Estimates for ideal, clean interfaces

loellingite FeAs₂(101) on cubic GaSb(100) by ML-predicted r²SCAN+rVV10 → work of separation 1.55 J m⁻²
rhombohedral Ti₅Al₂C₃(0001) on olivine-type BeAl₂O₄(101) by ML-predicted r²SCAN+rVV10 (remark: this method failed a lab check: work of separation) → work of separation 2.33 J m⁻²
cubic Cu₃TaS₄(100) on stannite-type Ag₂ZnSnS₄(001) by ML-predicted r²SCAN+rVV10 → work of separation 0.88 J m⁻²
tetragonal CoPt(001) on orthorhombic Nb₂C(100) by ML-predicted r²SCAN+rVV10 → work of separation 3.77 J m⁻²
P42/nmc HgI2(001) on P42/mnm MgH2(110) by ML-predicted r²SCAN+rVV10 → work of separation 0.18 J m⁻²
hexagonal TaB₂(0001) on orthorhombic RuAs₂(010) by ML-predicted r²SCAN+rVV10 (remark: this method failed a lab check: work of separation) → work of separation 4.28 J m⁻²
face-centered cubic Al(111) on B2 TbZn(100) by ML-predicted r²SCAN+rVV10 → work of separation 2.51 J m⁻²
cubic HoTl(110) on cubic La₂Hf₂O₇(110) by ML-predicted r²SCAN+rVV10 (remark: this method failed a lab check: work of separation) → work of separation 1.21 J m⁻²
orthorhombic PtF₄(110) on rhombohedral Al₄C₃(0001) by ML-predicted r²SCAN+rVV10 → work of separation 2.2 J m⁻²
cubic SrHg(100) on orthorhombic Rh₂S₃(100) by ML-predicted r²SCAN+rVV10 (remark: this method failed a lab check: work of separation) → work of separation 2.71 J m⁻²
cubic Cu₃Au(100) on t-HfO₂(100) by ML-predicted r²SCAN+rVV10 (remark: this method failed a lab check: work of separation) → work of separation 1.43 J m⁻²
Co2Si-type Ni₂Ge(101) on hexagonal NbN(101̄1) by ML-predicted r²SCAN+rVV10 → work of separation 3.55 J m⁻²